{"formula": "Mg3CdIn4Te10", "sg": "P3m1", "case": "temperature: 300", "xc": "ML-r²SCAN+rVV10", "mean κ_lat at 300 K with no phonon–isotope scattering (r2SCAN phonon BTE) [W m-1 K-1]": 2.55}
{"formula": "FLa3Mo4O16", "sg": "#2", "case": "Li at an interstitial site", "xc": "ML-r²SCAN with HSE06 band edges", "remark": "further charges may be stable", "(1+/0) CTL above the VBM [eV]": 4.17}
{"formula": "Mo in Al at 750 K", "xc": "ML-DFT-r2SCAN", "grain boundary segregation free energy [eV]": -0.34}
{"formula": "MnV2O4", "sg": "Fd-3m", "xc": "ML-DFT-r2SCAN", "mh [m0]": 4.7}